La3Mo4O16F [P-1], H_i defect
functional: ML-r2SCAN with HSE06 band edges
remark: further charges may be stable
charge-state transition level (0/-1) referenced to the VBM: 4.62 eV

CuAlGeS4 [I-4], Ga on Ge's site
functional: ML-HSE06
remark: further charges may be stable
charge-state transition level (0/-1) referenced to the VBM: 0.47 eV

HfSnS3 [Pnma], S vacancy
functional: ML-r2SCAN+rVV10 with HSE06 band edges
remark: further charges may be stable
charge-state transition level (0/-1) referenced to the VBM: 1.41 eV

Sn3O4 [P42/mbc], N on O's site
functional: ML-r2SCAN with HSE06 band edges
remark: further charges may be stable
charge-state transition level (0/-1) referenced to the VBM: 0.60 eV

ordered InAs0.2P0.8 [I-4], Va_As defect
functional: ML-r2SCAN with HSE06 band edges
remark: further charges may be stable
charge-state transition level (0/-1) referenced to the VBM: 1.01 eV

zinc silicon nitride [Pna2_1], Al_Si defect
functional: ML-r2SCAN with HSE06 band edges
remark: further charges may be stable
charge-state transition level (0/-1) referenced to the VBM: 0.71 eV

ScInO3 [R-3], N on O's site
functional: ML-HSE06
remark: further charges may be stable
charge-state transition level (0/-1) referenced to the VBM: 2.32 eV

SrTeSe2 [Pm], N on Se's site
functional: ML-HSE06
remark: further charges may be stable
charge-state transition level (0/-1) referenced to the VBM: 0.06 eV

GaSbAs [P2_1/c], Va_Sb defect
functional: ML-r2SCAN with HSE06 band edges
remark: further charges may be stable
charge-state transition level (0/-1) referenced to the VBM: 0.11 eV

PtGeSe [P2_13], Va_Pt defect
functional: ML-HSE06
remark: further charges may be stable
charge-state transition level (0/-1) referenced to the VBM: 0.54 eV

SiSeS [Cmmm], F_S defect
functional: ML-r2SCAN+rVV10 with HSE06 band edges
remark: further charges may be stable
charge-state transition level (0/-1) referenced to the VBM: 1.98 eV

BeInPSe [P2_1/m], Be_In defect
functional: ML-r2SCAN+rVV10 with HSE06 band edges
remark: further charges may be stable
charge-state transition level (0/-1) referenced to the VBM: 0.09 eV

GeS2 [I41/acd], Al on Ge's site
functional: ML-DD-RSH-CAM
remark: further charges may be stable
charge-state transition level (0/-1) referenced to the VBM: 1.10 eV

cadmium diarsenide [I4_122], C_As defect
functional: ML-r2SCAN+rVV10 with HSE06 band edges
remark: further charges may be stable
charge-state transition level (0/-1) referenced to the VBM: 0.18 eV

As2Se3 [P21/c], N on Se's site
functional: ML-HSE06
remark: further charges may be stable
charge-state transition level (0/-1) referenced to the VBM: 0.51 eV

Be3Sc2Hf3O12 [Ia-3d], Sc-site vanadium
functional: ML-DD-RSH-CAM
remark: further charges may be stable
charge-state transition level (0/-1) referenced to the VBM: 4.92 eV